ML-r2SCAN gives a Tl3Sc/amorphous ZrO2 stack, with 2 O/nm² at the interface (remark: a learned potential made the glass; this method failed a lab check) an eWF of 3.69 eV.
ML-r2SCAN gives a crystalline TaVN2/amorphous Al2O3 stack (remark: a learned potential made the glass; this method failed a lab check) an eWF of 3.42 eV.
ML-r2SCAN gives a Mo3Co/amorphous HfO2 stack (remark: a learned potential made the glass; this method failed a lab check) an eWF of 3.92 eV.
ML-r2SCAN predicts that a crystalline Hf3TaN4/amorphous Al2O3 stack (remark: a learned potential made the glass; this method failed a lab check) has an eWF of 4.93 eV.